About these data: all values are estimated by a machine-learned model of the named method and are neither calculated nor measured. Some random noise has been added.

Next is Co(0001) on Sn-ended orthorhombic perovskite-type SrSnO3(010) with Ti at a dose of 1.0e15 cm^-2 where the two meet (remark: this method failed a lab check: a work of adhesion's change between two substrates), where estimated r2SCAN+rVV10 puts the work of separation at about 3.3 J/m².
For reference, the estimated r2SCAN+rVV10 relaxed interfacial work of separation for Ti-ended 211 MAX-type Ti2SnC(0001) covered first with N at an areal density of 13.0 nm^-2 and then with TiAl(101) (remark: this method has passed no lab check, and failed one on pairs that react) is 4.66 J/m2.
If you need the relaxed work of separation (cost per unit area of detaching the film, with the impurity on the more favourable face) for the Pt(111)-on-fluorite-type CeO2(111) interface carrying F at a dose of 1.2e15 cm^-2 (remark: this method failed a lab check: a work of adhesion's change between two substrates), estimated r2SCAN+rVV10 gives 1.48 J/m².
Estimated r2SCAN predicts the separation energy per unit area (after relaxation, impurity kept on the side that minimizes the energy) for β-gallia-type Ga2O3(100) covered first with C at a dose of 2.8e14 cm^-2 and then with Tl(0001) (remark: not checked against measurements) to be about 0.47 J/m2.
Note on the interface between Ni(001) and baddeleyite-type HfO2(001) containing Mg at a coverage of 0.56 ML (remark: this method failed a lab check: a work of adhesion's change between two substrates): separation energy per unit area (after relaxation, impurity kept on the side that minimizes the energy) with estimated r2SCAN+rVV10 is 1.6 J/m².
According to estimated r2SCAN, the interfacial work of separation for the interface between Mg(0001) and HfO2(-111) (baddeleyite structure) containing B at an areal density of 13.7 nm^-2 (remark: not checked against measurements) equals 0.8 J/m².
What does estimated r2SCAN+rVV10 give for the relaxed work of separation (cost per unit area of detaching the film, with the impurity on the more favourable face) of the Nb(110)/LiTaO3(10-10) (lithium niobate structure) interface with B at 0.22 monolayer coverage (remark: this method failed a lab check: a work of adhesion's change between two substrates)? about 1.95 J/m².
Estimated work of adhesion (energy per area to part the interface into relaxed surfaces, leaving the impurity where the energy is lower) for Co(0001) on TaN-ended ε-Fe2N-type Ta2N(-12-11) with 1.2e15 atoms/cm² of H where the two meet (remark: not checked against measurements) (estimated r2SCAN): 3.07 J/m2.
